Machine-learning estimates, not calculations

Task: estimate the ML-r2SCAN+rVV10 result for P-6m2 MoP(0001) on P-3m1 Ta2C(0001).
Answer: work per unit area to separate the interface into two free surfaces 6.53 J m-2

Q: What does ML-r2SCAN+rVV10 give for an YCu5(10-10)/rhombohedral indium monoselenide (0001) junction (remark: this method failed a lab check: work of separation)?
A: The work per unit area to separate the interface into two free surfaces is 1.4 J m-2.

Task: estimate the ML-r2SCAN+rVV10 result for Pm-3m SmRh(110) on Pm-3m YB6(110).
Answer: work per unit area to separate the interface into two free surfaces 3.1 J m-2

Task: estimate the ML-r2SCAN+rVV10 result for a trinickel phosphide (110)/Bi2Te2Se(0001) junction (remark: this method failed a lab check: work of separation).
Answer: work per unit area to separate the interface into two free surfaces 0.84 J m-2

Task: estimate the ML-r2SCAN+rVV10 result for Fm-3m HoTe(100) on P63mc KSnAs(10-10) (remark: this method failed a lab check: work of separation).
Answer: work per unit area to separate the interface into two free surfaces 0.76 J m-2

Task: estimate the ML-r2SCAN+rVV10 result for a cobalt distannide (100)/copper germanium telluride (101) junction.
Answer: work per unit area to separate the interface into two free surfaces 0.92 J m-2

Task: estimate the ML-r2SCAN+rVV10 result for yttrium(0001) in contact with rock salt-type potassium chloride (110) (remark: this method failed a lab check: a work of adhesion's change between two substrates).
Answer: reversible work per unit area to separate the interface into two free surfaces 0.7 J m-2

Q: What does ML-r2SCAN+rVV10 give for a Nb4O5(101)/α-W(110) junction?
A: The work per unit area to separate the interface into two free surfaces is 3.15 J m-2.

Task: estimate the ML-r2SCAN+rVV10 result for a V8N(100)/TaNi3(010) junction.
Answer: work per unit area to separate the interface into two free surfaces 5.39 J m-2

Q: What does ML-r2SCAN+rVV10 give for Ba(110) on Sr-ended SrHfO3(010) (orthorhombic perovskite structure) (remark: this method failed a lab check: a work of adhesion's change between two substrates)?
A: The reversible work per unit area to separate the interface into two free surfaces is 0.81 J m-2.

Q: What does ML-r2SCAN+rVV10 give for a PtIn2(111)/ruthenium diboride (100) junction?
A: The work per unit area to separate the interface into two free surfaces is 2.3 J m-2.

Q: What does ML-r2SCAN+rVV10 give for an ytterbium(110)/strontium oxide (100) junction (remark: this method failed a lab check: work of separation)?
A: The work per unit area to separate the interface into two free surfaces is 0.94 J m-2.

Task: estimate the ML-r2SCAN+rVV10 result for a PdCoO2(01-12)/copper gallium sulfide (110) junction (remark: this method failed a lab check: work of separation).
Answer: work per unit area to separate the interface into two free surfaces 0.87 J m-2

Task: estimate the ML-r2SCAN+rVV10 result for a TiRe(110)/CuAl(11-2) junction.
Answer: work per unit area to separate the interface into two free surfaces 4.18 J m-2

Q: What does ML-r2SCAN+rVV10 give for a SrPd2(100)/discandium carbide (0001) junction?
A: The work per unit area to separate the interface into two free surfaces is 2.76 J m-2.

Task: estimate the ML-r2SCAN+rVV10 result for an YPt3(100)/CaAg(010) junction.
Answer: work per unit area to separate the interface into two free surfaces 2.95 J m-2

Task: estimate the ML-r2SCAN+rVV10 result for V(110) on Sn-ended SrSnO3(010) (orthorhombic perovskite structure) (remark: this method failed a lab check: a work of adhesion's change between two substrates).
Answer: reversible work per unit area to separate the interface into two free surfaces 4.65 J m-2

Task: estimate the ML-r2SCAN+rVV10 result for a HfMo2(111)/hexagonal boron nitride (0001) junction (remark: this method failed a lab check: work of separation).
Answer: work per unit area to separate the interface into two free surfaces 0.9 J m-2

Q: What does ML-r2SCAN+rVV10 give for a lutetium monosulfide (100)/CaAg(001) junction?
A: The work per unit area to separate the interface into two free surfaces is 1.11 J m-2.

Task: estimate the ML-r2SCAN+rVV10 result for scandium(0001) in contact with rutile-type zinc fluoride (110) (remark: this method failed a lab check: a work of adhesion's change between two substrates).
Answer: reversible work per unit area to separate the interface into two free surfaces 3.04 J m-2

Q: What does ML-r2SCAN+rVV10 give for an iron palladium (001)/AlO2H(100) junction (remark: this method failed a lab check: work of separation)?
A: The work per unit area to separate the interface into two free surfaces is 0.83 J m-2.

Q: What does ML-r2SCAN+rVV10 give for a SrPd5(10-10)/hafnium(0001) junction?
A: The work per unit area to separate the interface into two free surfaces is 4.98 J m-2.

Q: What does ML-r2SCAN+rVV10 give for a hafnium(0001)/yttrium phosphate (110) junction (remark: this method failed a lab check: work of separation)?
A: The work per unit area to separate the interface into two free surfaces is 1.52 J m-2.

Q: What does ML-r2SCAN+rVV10 give for a ZrMo2(100)/magnesium scandium sulfide (100) junction (remark: this method failed a lab check: work of separation)?
A: The work per unit area to separate the interface into two free surfaces is 2.82 J m-2.

Task: estimate the ML-r2SCAN+rVV10 result for vanadium(110) in contact with Nb-terminated aluminium diboride-type niobium diboride (0001) (remark: this method has passed no lab check, and failed one on pairs that react).
Answer: reversible work per unit area to separate the interface into two free surfaces 5.35 J m-2

Task: estimate the ML-r2SCAN+rVV10 result for I4/mmm MoSi2(110) on P63/mmc La(0001).
Answer: work per unit area to separate the interface into two free surfaces 2.94 J m-2

Task: estimate the ML-r2SCAN+rVV10 result for Pm-3m VRh3(100) on Fm-3m Au(110).
Answer: work per unit area to separate the interface into two free surfaces 3.65 J m-2

Task: estimate the ML-r2SCAN+rVV10 result for P63/m Si3N4(0001) on P-3m1 MgCl2(0001).
Answer: work per unit area to separate the interface into two free surfaces 0.25 J m-2

Q: What does ML-r2SCAN+rVV10 give for a nickel germanide (001)/pentaniobium trisilicide (100) junction?
A: The work per unit area to separate the interface into two free surfaces is 4 J m-2.

Task: estimate the ML-r2SCAN+rVV10 result for a manganese arsenide (10-10)/lead sulfide (111) junction (remark: this method failed a lab check: work of separation).
Answer: work per unit area to separate the interface into two free surfaces 0.38 J m-2

Task: estimate the ML-r2SCAN+rVV10 result for a rhombohedral gallium oxide (01-12)/distrontium germanide (001) junction.
Answer: work per unit area to separate the interface into two free surfaces 1.46 J m-2

Task: estimate the ML-r2SCAN+rVV10 result for lanthanum(001) in contact with zirconia(111) (baddeleyite type) (remark: this method failed a lab check: a work of adhesion's change between two substrates).
Answer: reversible work per unit area to separate the interface into two free surfaces 1.42 J m-2